Task: estimate the ML-HSE06 hybrid DFT result for trigonal Fe3Ge2NbO14Sr3 in #150.
Answer: clamped-ion dielectric permittivity ε(∞) 3.63

Q: What does ML-r2SCAN meta-GGA give for orthorhombic B2BeO4 in #33?
A: The electronic contribution to the dielectric constant from r2SCAN is 2.98.